Surrogate-model predictions

ML-HSE run on bixbyite In2O3 [Ia-3], Ca on In's site next to F on O's site finished: association energy (Ca_In^{0} + F_O^{+} ⇌ (Ca_In–F_O)^{+}, > 0 is attractive) = 0.45 eV
estimated HSE run on h-BN, complex of B-site Hf and B-site In (remark: shallow levels aren't counted) finished: (2-/-) thermodynamic transition level above the valence band edge = 5.49 eV
surrogate HSE run on BeO [P6_3mc], migration of the Pd interstitial, wurtzite, neutral finished: migration barrier = 0.75 eV
ML-predicted HSE run on Si, complex of substitutional Al and substitutional Zn finished: association energy (EF = Ev + Eg/2, > 0 is attractive) = 0.63 eV
surrogate HSE run on monoclinic ZrO2 [P21/c], W on Zr's site next to interstitial Li finished: association energy (neutral defects, > 0 is attractive) = 0.75 eV
ML-estimated HSE run on ZrSiO4 [I4_1/amd], complex of O-site F and Zr-site Sc (remark: shallow levels aren't counted) finished: (2-/0) thermodynamic transition level above the valence band edge = 5.85 eV
ML-r²SCAN run on Pt, V_Pt-mediated La_Pt diffusion finished: migration barrier = 1.97 eV
ML-estimated HSE run on β-Si3N4, complex of Si-site Re and Si-site Ta finished: association energy (Re_Si^{-} + Ta_Si^{-} ⇌ (Re_Si–Ta_Si)^{2-}, > 0 is attractive) = 1.14 eV
ML-estimated HSE run on monoclinic HfO2 [P2_1/c], complex of Hf-site Ta and Na in an interstitial position finished: association energy (Ta_Hf^{-} + Na_i^{+} ⇌ (Ta_Hf–Na_i)^{0}, > 0 is attractive) = 0.56 eV
estimated HSE run on 3C-SiC, complex of C-site Cl and K in an interstitial position finished: association energy (neutral defects, > 0 is attractive) = 0.31 eV
ML-predicted HSE run on zircon-type HfSiO4, complex of Si-site C and Si-site Sc finished: association energy (neutral defects, > 0 is attractive) = 1.16 eV
ML-estimated HSE run on GaN, complex of N-site Se and Co in an interstitial position (remark: shallow levels aren't counted) finished: (2+/3+) thermodynamic transition level above the valence band edge = 0.75 eV
ML-predicted HSE run on AlN, complex of N-site Cl and Fe in an interstitial position finished: association energy (neutral defects, > 0 is attractive) = 0.6 eV
surrogate r²SCAN run on InP [F-43m], Cr migration by the interstitial mechanism, zinc-blende, charge +3 finished: migration barrier = 1.45 eV
ML-predicted HSE run on InGaZnO4 [P2/m], Sb on In's site next to interstitial O, an ordered alloy finished: association energy (p-type limit, EF = Ev, > 0 is attractive) = -0.85 eV
surrogate HSE run on alpha-SnO [P4/nmm], complex of Sn-site Al and Sn-site Ta finished: association energy (neutral defects, > 0 is attractive) = 0.59 eV
ML-estimated HSE run on α-quartz SiO2, complex of Si-site Be and Si-site Na finished: association energy (n-type limit, EF = Ec, > 0 is attractive) = -2.91 eV
estimated r²SCAN run on TiO2 [I41/amd], Bi migration by the interstitial mechanism, anatase, charge +5 finished: migration barrier = 2.02 eV
estimated HSE run on AlAs, complex of Ni in an interstitial position and Ni in an interstitial position finished: association energy (Ni_i^{0} + Ni_i^{0} ⇌ (Ni_i–Ni_i)^{0}, > 0 is attractive) = 0.25 eV
ML-predicted HSE run on ZnO, complex of Zn-site Sb and F in an interstitial position finished: association energy (Sb_Zn^{+} + F_i^{-} ⇌ (Sb_Zn–F_i)^{0}, > 0 is attractive) = 0.85 eV
ML-HSE run on Cu2O [Pn-3m], N on O's site next to interstitial Be finished: association energy (N_O^{-} + Be_i^{2+} ⇌ (N_O–Be_i)^{+}, > 0 is attractive) = 1.96 eV
ML-predicted HSE run on cubic BAs, complex of B-site Hf and Li in an interstitial position finished: association energy (Hf_B^{+} + Li_i^{+} + 2 e⁻ ⇌ (Hf_B–Li_i)^{0}, > 0 is attractive) = 0.24 eV
estimated HSE run on CdTe, complex of Cd-site Fe and a Te vacancy (remark: shallow levels aren't counted) finished: (0/2+) thermodynamic transition level above the valence band edge = 1.08 eV
ML-estimated HSE run on theta-Al2O3, complex of Al-site Sr and Al-site Ti (remark: shallow levels aren't counted) finished: (+/2+) thermodynamic transition level above the valence band edge = 0.31 eV
estimated HSE run on MoS2 [P6_3/mmc], migration of the Bi interstitial, bulk 2H, +1 charge state finished: migration barrier = 1.22 eV
ML-predicted HSE run on diamond-cubic Ge [Fd-3m], interstitial F next to interstitial Li finished: association energy (EF = Ev + Eg/2, > 0 is attractive) = 0.55 eV
ML-predicted HSE run on bixbyite Sc2O3, complex of O-site P and Ni in an interstitial position (remark: shallow levels aren't counted) finished: (4+/5+) thermodynamic transition level above the valence band edge = 1.85 eV
estimated HSE run on CaF2 [Fm-3m], Re on Ca's site next to a vacancy of Ca finished: association energy (Re_Ca^{2+} + V_Ca^{2-} ⇌ (Re_Ca–V_Ca)^{0}, > 0 is attractive) = 1.68 eV
ML-estimated r²SCAN run on ZnSe, V_Zn-mediated Ge_Zn diffusion, -2 charge state finished: migration barrier = 1.7 eV
surrogate r²SCAN run on Y3Al5O12 [Ia-3d], Cl migration by the vacancy mechanism, garnet, on O's site, paired with a vacancy of O, charge +1 finished: migration barrier = 3.61 eV
estimated HSE run on Y2O3 [Ia-3], migration of the P interstitial, bixbyite, -1 charge state finished: migration barrier = 1.45 eV
ML-estimated r²SCAN run on C [Fd-3m], migration of the Ag interstitial, diamond-cubic, neutral finished: migration barrier = 0.7 eV